Machine-learning estimates, not calculations

With ML-predicted r2SCAN+rVV10, we obtain for TiB<sub>2</sub>(10-12)/Hf(10-10) a work of separation of 4.97 J/m².
Calculations on Pm-3m LaCd(111) on Pm-3m TiIr3(111) with ML-predicted r2SCAN+rVV10 yield a work of separation of 3.42 J/m².
Calculations on Ta<sub>5</sub>B<sub>6</sub>(010)/cubic PbTiO<sub>3</sub>(110) with ML-predicted r2SCAN+rVV10 (remark: this method failed a lab check: work of separation) yield a work of separation of 2.07 J/m².
With ML-predicted r2SCAN+rVV10, we obtain for Fd-3m LuRh2(111) on F-43m YNiSb(110) (remark: this method failed a lab check: work of separation) a work of separation of 2.89 J/m².
Calculations on Ni(111)/VIr<sub>3</sub>(111) with ML-predicted r2SCAN+rVV10 yield a work of separation of 4.8 J/m².
Calculations on TmAu(100)/Hf<sub>3</sub>Si<sub>2</sub>(100) with ML-predicted r2SCAN+rVV10 yield a work of separation of 3.51 J/m².
With ML-predicted r2SCAN+rVV10, we obtain for Ge(111)/KZnF<sub>3</sub>(100) a work of separation of 0.71 J/m².
With ML-predicted r2SCAN+rVV10, we obtain for cubic La(100)/TaSb<sub>2</sub>(10-1) a work of separation of 2.49 J/m².
With ML-predicted r2SCAN+rVV10, we obtain for Fm-3m Pt(100) on I4/mmm TaNi2(110) a work of separation of 5.38 J/m².
Calculations on AlInAs<sub>2</sub>(001) [zincblende (100)]/CrN(100) with ML-predicted r2SCAN+rVV10 yield a work of separation of 1.08 J/m².
Calculations on HoMg(100)/KI(100) with ML-predicted r2SCAN+rVV10 (remark: this method failed a lab check: work of separation) yield a work of separation of 0.34 J/m².
With ML-predicted r2SCAN+rVV10, we obtain for As<sub>2</sub>O<sub>5</sub>(100)/Si(100) a work of separation of 2.73 J/m².
Calculations on CoAl(110)/Bi<sub>2</sub>In<sub>4</sub>S<sub>9</sub>(100) with ML-predicted r2SCAN+rVV10 (remark: this method failed a lab check: work of separation) yield a work of separation of 1.25 J/m².
Calculations on I4/mcm Zr2Si(101) on Fm-3m ZrN(100) with ML-predicted r2SCAN+rVV10 yield a work of separation of 2.65 J/m².
With ML-predicted r2SCAN+rVV10, we obtain for Nb<sub>5</sub>Te<sub>4</sub>(100)/PdTe(10-10) a work of separation of 0.82 J/m².
Calculations on YZn(111)/VN(100) with ML-predicted r2SCAN+rVV10 yield a work of separation of 2.05 J/m².